Machine-learning estimates, not calculations

Within ML-predicted HSE06, a complex of a Sn_Hf substitution and a Na_i interstitial in monoclinic HfO2 (space group P21/c) is found to have a binding energy (attraction positive) for Sn_Hf(-2) + Na_i(+1) → Sn_Hf–Na_i(-1) of 0.75 eV.
Within surrogate HSE06, one B atom in place of a host Al atom paired with Sr occupying one Al site at nearest-neighbour distance in α-Al2O3 is found to have a E_B (neutral) of 1.26 eV.
The B_Si-Mo_C pair in 4H-SiC (space group P63mc) was studied in ML-estimated HSE06, where its binding energy (positive if they attract) (between neutral defects) equals 3.83 eV.
Within surrogate HSE06, the Al_In-P_In pair in zinc-blende InP is found to have a binding energy when E_F lies at the conduction band's bottom of 0.11 eV.
A nearest-neighbor pair of substitutional indium on the tin sublattice and an arsenic atom occupying an oxygen site in litharge-type SnO was studied in ML-estimated HSE06, where its binding energy for As_O(-1) + In_Sn(-1) + h⁺ → As_O–In_Sn(-1) equals 0.19 eV.
S on F's site next to a vacancy of F in fluorite CaF2 was studied in ML-predicted HSE06, where its binding energy of the neutral pair equals 4.63 eV.
The 1NN complex of a vacancy left by a missing Hf atom with Re substituting for Hf in HfZrO4 (space group Pc) (an ordered alloy) was studied in estimated HSE06 (remark: shallow levels aren't counted), where its transition level below conduction band (-4/-5) equals 0.44 eV.
Within estimated HSE06, a nearest-neighbor pair of an iron interstitial and an extra, interstitial carbon atom in silicon is found to have a neutral-state association energy of 1.5 eV.
W replacing a Ga atom paired with an extra, interstitial Li atom in zinc-blende GaAs was studied in surrogate HSE06 (remark: shallow levels aren't counted), where its +2/+1 level below the conduction band minimum equals 0.69 eV.
Within ML-predicted HSE06, the first-neighbour pair formed by a single P atom replacing Si and Na on the Si sublattice in β-Si3N4 (remark: shallow levels aren't counted) is found to have a ε(+1/0) − E_V of 0.57 eV.
Interstitial Fe beside the O vacancy in bixbyite Y2O3 was studied in estimated HSE06, where its energy released by the reaction v_O(0) + Fe_i(0) → v_O–Fe_i(0) equals 0.65 eV.
Within ML-HSE06, a complex of Hf in place of one Si atom and substitutional W on the Si sublattice in orthorhombic Si2N2O (remark: shallow levels aren't counted) is found to have a ε(+1/0) − E_V of 2.9 eV.
Within ML-predicted DFT-r2SCAN, vanadium migration by the interstitial mechanism in MoS2 (space group P63/mmc) (bulk 2H, charge +3) is found to have a migration barrier of 1.3 eV.
A complex of F at a N site and an O interstitial in wurtzite GaN (space group P63mc) was studied in ML-HSE06, where its binding energy with pair and constituents neutral equals 4.46 eV.
A complex of N at an interstitial site and an extra H atom between lattice sites at nearest-neighbour separation in HfSiO4 (space group I41/amd) was studied in ML-predicted HSE06 (remark: shallow levels aren't counted), where its energy of the 0/-1 transition above the valence band top equals 4.34 eV.
Li on Ga's site next to Si on O's site in crystalline InGaZnO4, with Ga and Zn ordered in rows was studied in ML-predicted HSE06, where its binding energy evaluated at the valence band's top equals 3.13 eV.
Within ML-estimated r2SCAN, As migration by the vacancy mechanism in ZrN (space group Fm-3m) (rock-salt, on Zr's site, paired with a vacancy of Zr) is found to have a migration energy of 3.04 eV.
Ba on Si's site next to Zn on Si's site in alpha-quartz SiO2 (space group P3221) was studied in ML-estimated HSE06, where its binding energy with the Fermi level at mid-gap equals -0.62 eV.
Within ML-estimated HSE06, a nearest-neighbor pair of Zn in place of one Zr atom and P in place of one Zr atom in monoclinic ZrO2 is found to have a binding energy (positive if they attract) (P_Zr(+1) + Zn_Zr(0) → P_Zr–Zn_Zr(+1)) of 0.92 eV.
Within surrogate HSE06, tantalum replacing a boron atom beside calcium replacing a boron atom in h-BN (space group P63/mmc) is found to have a charge-conserving binding energy for Ca_B(0) + Ta_B(+2) → Ca_B–Ta_B(+2) of 1.44 eV.
Mn on interstitial sites carrying total charge +4 in In2O3 (bixbyite) was studied in estimated r2SCAN, where its migration barrier equals 1.45 eV.
Sb on the Mg site paired with a Mg vacancy carrying total charge -1 in MgO (rock-salt) was studied in surrogate r2SCAN, where its migration barrier equals 2.8 eV.
Vacancy-assisted As on P sites (with V_P) [-1] in GaP (zinc-blende) was studied in ML-HSE06, where its kinetic barrier to long-range diffusion equals 2.8 eV.
Within estimated HSE06, a complex of Hf at a Ce site and an O vacancy in fluorite CeO2 is found to have a binding energy (positive if they attract) (Fermi level at mid-gap) of 0.43 eV.
A K atom at an interstitial site paired with an extra, interstitial Li atom in germanium was studied in estimated HSE06, where its charge-conserving binding energy for K_i(+1) + Li_i(+1) → K_i–Li_i(+2) equals -0.16 eV.
The As_N-Zn_Al complex in wurtzite AlN was studied in ML-HSE06 (remark: shallow levels aren't counted), where its ε(0/-1) above the valence band maximum equals 2.29 eV.
Within ML-HSE06, the 0 state of Ta(i) in AlAs (space group F-43m) (zinc-blende) is found to have a long-range migration barrier of 1.84 eV.
A complex of Sn occupying one C site and one Si atom in place of a host C atom at nearest-neighbour separation in C (space group Fd-3m) was studied in surrogate HSE06 (remark: shallow levels aren't counted), where its transition level above valence band (+2/+1) equals 0.2 eV.
Within surrogate r2SCAN, Co_int, q = +3 in LaAlO3 (rhombohedral) is found to have an energy barrier for diffusion (excluding formation) of 2.88 eV.
Be on Ga's site next to Mo on Ga's site in β-Ga2O3 (space group C2/m) was studied in surrogate HSE06, where its fixed-charge binding energy (q = +1) equals 0.97 eV.
The C interstitial with the Zn monovacancy as its nearest neighbour in zinc-blende ZnSe was studied in ML-predicted HSE06, where its binding energy (positive if they attract) (v_Zn(-2) + C_i(0) → v_Zn–C_i(-2)) equals 0.82 eV.
One Al atom in place of a host In atom directly beside P on the In sublattice in In0.5Ga0.5As, with In and Ga in alternate (001) planes (the real alloy is mostly random) was studied in surrogate HSE06, where its binding energy of the complex formed via Al_In(0) + P_In(0) → Al_In–P_In(0) equals 0.06 eV.